Estimates, from a fitted model

# ML-estimated band-gap energy [eV]
Li2.4K0.6N | 1.76
In2Cu0.75Tl0.25AgSe4 | 1.04
Br6NaRb2Yb | 3.13
LuNbTe4 | 0.44
CrK2Se4 | 1.16
EuHgMoSe4 | 1.36
Cu2S4SbTl (space group I-42m, no. 121) | 1.12
BaLa2NiO5 (space group Immm) | 2.36
Ag0.85Na0.15AlTe2 | 2.03
BiNi0.1Ag0.9OS | 1.43
ClInSb2Se4 | 1.37
Ba3P3N7 | 4.09
CuGd2O4Rb (space group Cmcm, no. 63) | 3.23
CdSc2S3.1Se0.9 | 2.09
BiHoO8V2 | 2.64
CaCe2Se4 | 1.86
Cu2PdSe8 | 0.88
Dy2MnO5Sr | 2.86
Cs2Cd0.2Hg5.8S7 | 1.64
CoSr0.3Ca0.7PdF6 | 3.20
Sn0.57Mo0.43S2 | 1.17
O3Ag2S0.85Se0.15 | 3.05
IrSi3As2.96P0.04 | 1.25
CuY0.95In0.05Se2 | 1.76
EuGa2SbTe3S3 | 1.29
PtSc2Se4 | 0.77
GeMnO6Sc2 | 3.49
SnHfSe2.9S0.1 (space group Pnma, no. 62) | 1.00
AuC2I3O6Se | 1.87
Ba0.74Sr1.26ZnWO6 | 3.60
Zn0.75In0.25Sb | 0.47
Br8Ta3 | 0.72